Properties predicted by machine learning.

Crystal  Space group  Method  Estimated band gap [eV]
Zr5Os3C  P4/mmm, no. 123  ML-r²SCAN  0.00